Estimated by a model fitted to DFT

{"formula": "IGZO", "sg": "P2/m, No. 10", "case": "substitutional Fe impurity at the Zn site next to an In vacancy, an ordered alloy", "xc": "estimated HSE", "remark": "shallow levels aren't counted", "ε(-/2-) − Ev [eV]": 1.29}
{"formula": "zinc-blende ZnS", "case": "substitutional Cd impurity at the Zn site next to a substitutional Y impurity at the Zn site", "xc": "surrogate HSE", "remark": "shallow levels aren't counted", "ε(+/-) − Ev [eV]": 3.22}
{"formula": "4H-SiC", "sg": "P63mc", "case": "Be on Si's site next to vanadium (V, which isn't a vacancy) on Si's site", "xc": "ML-HSE", "remark": "shallow levels aren't counted", "ε(2-/3-) − Ev [eV]": 3.12}
{"formula": "alpha-alumina", "sg": "R-3c, No. 167", "case": "substitutional Fe impurity at the Al site next to a substitutional N impurity at the O site", "xc": "ML-HSE", "remark": "shallow levels aren't counted", "ε(+/0) − Ev [eV]": 1.47}
{"formula": "low quartz (silica)", "case": "substitutional As impurity at the Si site next to a substitutional Y impurity at the Si site", "xc": "surrogate HSE", "remark": "shallow levels aren't counted", "ε(2+/+) − Ev [eV]": 0.18}
{"formula": "monoclinic gallium oxide", "case": "substitutional Ba impurity at the Ga site next to a substitutional Zr impurity at the Ga site", "xc": "ML-HSE", "remark": "shallow levels aren't counted", "ε(2+/+) − Ev [eV]": 0.65}
{"formula": "ceria (CeO2)", "sg": "Fm-3m", "case": "Se on O's site next to Y on Ce's site", "xc": "ML-estimated HSE", "remark": "shallow levels aren't counted", "ε(+/-) − Ev [eV]": 1.61}
{"formula": "zircon (ZrSiO4)", "case": "substitutional Sc impurity at the Si site next to a substitutional W impurity at the Zr site", "xc": "surrogate HSE", "remark": "shallow levels aren't counted", "ε(2+/+) − Ev [eV]": 0.05}
{"formula": "w-aluminum nitride", "case": "substitutional Ni impurity at the Al site next to a substitutional W impurity at the Al site", "xc": "surrogate HSE", "remark": "shallow levels aren't counted", "ε(2-/3-) − Ev [eV]": 5.4}
{"formula": "tetragonal rutile tin dioxide", "case": "substitutional As impurity at the O site next to a substitutional Ba impurity at the Sn site", "xc": "ML-predicted HSE", "remark": "shallow levels aren't counted", "ε(3+/+) − Ev [eV]": 1.72}
{"formula": "hafnon (hafnium silicate)", "case": "substitutional Cl impurity at the O site next to Co at an interstitial site", "xc": "ML-HSE", "remark": "shallow levels aren't counted", "ε(4+/3+) − Ev [eV]": 0.54}
{"formula": "zinc-blende SiGe", "sg": "F-43m", "case": "N on Si's site next to interstitial F, an ordered alloy", "xc": "estimated HSE", "remark": "shallow levels aren't counted", "ε(0/-) − Ev [eV]": 0.99}
{"formula": "monoclinic hafnium oxide", "case": "substitutional Se impurity at the O site next to Cr at an interstitial site", "xc": "estimated HSE", "remark": "shallow levels aren't counted", "ε(3+/2+) − Ev [eV]": 2.05}
{"formula": "2H-WSe2", "sg": "P63/mmc", "case": "Ta on W's site next to Ti on W's site", "xc": "surrogate HSE", "remark": "shallow levels aren't counted", "ε(2-/3-) − Ev [eV]": 1.17}
{"formula": "wurtzite GaN", "sg": "P63mc", "case": "Sn on Ga's site next to interstitial Co", "xc": "ML-HSE", "remark": "shallow levels aren't counted", "ε(+/0) − Ev [eV]": 3.07}
{"formula": "Cu2O", "sg": "Pn-3m", "case": "Re on Cu's site next to Zr on Cu's site", "xc": "estimated HSE", "remark": "shallow levels aren't counted", "ε(3+/2+) − Ev [eV]": 0.21}
{"formula": "baddeleyite (zirconia)", "case": "substitutional C impurity at the Zr site next to a substitutional N impurity at the O site", "xc": "ML-estimated HSE", "remark": "shallow levels aren't counted", "ε(7+/5+) − Ev [eV]": 0.38}
{"formula": "carbon", "sg": "Fd-3m, No. 227", "case": "substitutional N dopant next to Mn at an interstitial site", "xc": "ML-estimated HSE", "remark": "shallow levels aren't counted", "ε(+/0) − Ev [eV]": 3.23}
{"formula": "zinc telluride", "sg": "F-43m, No. 216", "case": "substitutional B impurity at the Zn site next to a substitutional Ge impurity at the Zn site", "xc": "ML-predicted HSE", "remark": "shallow levels aren't counted", "ε(+/-) − Ev [eV]": 2.1}
{"formula": "hexagonal La2O3", "sg": "P-3m1", "case": "Zr on La's site next to interstitial Cr", "xc": "surrogate HSE", "remark": "shallow levels aren't counted", "ε(2+/+) − Ev [eV]": 3.53}
{"formula": "tungstenite (tungsten disulfide)", "sg": "P63/mmc, No. 194", "case": "C at an interstitial site next to H at an interstitial site", "xc": "ML-predicted HSE", "remark": "shallow levels aren't counted", "ε(+/0) − Ev [eV]": 0.8}
{"formula": "beta-silicon nitride", "case": "substitutional O impurity at the N site next to K at an interstitial site", "xc": "ML-predicted HSE", "remark": "shallow levels aren't counted", "ε(2+/0) − Ev [eV]": 2.91}
{"formula": "wurtzite zinc oxide", "sg": "P63mc, No. 186", "case": "substitutional N impurity at the O site next to C at an interstitial site", "xc": "ML-HSE", "remark": "shallow levels aren't counted", "ε(2+/+) − Ev [eV]": 0.34}
{"formula": "zinc-blende gallium antimonide", "sg": "F-43m, No. 216", "case": "Fe at an interstitial site next to a native Ga interstitial", "xc": "ML-predicted HSE", "remark": "shallow levels aren't counted", "ε(2+/+) − Ev [eV]": 0.06}
{"formula": "2H-molybdenum disulfide", "case": "substitutional Al impurity at the Mo site next to a substitutional Re impurity at the Mo site", "xc": "estimated HSE", "remark": "shallow levels aren't counted", "ε(-/2-) − Ev [eV]": 0.67}
{"formula": "ordered Hf0.5Zr0.5O2", "sg": "Pc, No. 7", "case": "substitutional Ca impurity at the Zr site next to a substitutional Ta impurity at the Hf site, an ordered alloy", "xc": "ML-HSE", "remark": "shallow levels aren't counted", "ε(+/-) − Ev [eV]": 1.04}
{"formula": "wurtzite beryllium oxide", "case": "substitutional F impurity at the O site next to a substitutional Sc impurity at the Be site", "xc": "ML-estimated HSE", "remark": "shallow levels aren't counted", "ε(0/2-) − Ev [eV]": 7.8}
{"formula": "zinc-blende gallium phosphide", "sg": "F-43m, No. 216", "case": "substitutional Mg impurity at the Ga site next to Cl at an interstitial site", "xc": "ML-predicted HSE", "remark": "shallow levels aren't counted", "ε(0/-) − Ev [eV]": 1.52}
{"formula": "cubic yttrium oxide", "sg": "Ia-3, No. 206", "case": "substitutional B impurity at the Y site next to a substitutional Hf impurity at the Y site", "xc": "ML-estimated HSE", "remark": "shallow levels aren't counted", "ε(-/2-) − Ev [eV]": 5.45}
{"formula": "diamond cubic silicon", "case": "substitutional Ag dopant next to a substitutional P dopant", "xc": "ML-HSE", "remark": "shallow levels aren't counted", "ε(0/-) − Ev [eV]": 0.85}
{"formula": "rock-salt magnesium oxide", "case": "substitutional Re impurity at the Mg site next to Cl at an interstitial site", "xc": "ML-predicted HSE", "remark": "shallow levels aren't counted", "ε(2+/+) − Ev [eV]": 3.21}
{"formula": "Si2N2O", "sg": "Cmc21", "case": "C on N's site next to interstitial Li", "xc": "ML-predicted HSE", "remark": "shallow levels aren't counted", "ε(+/0) − Ev [eV]": 1.43}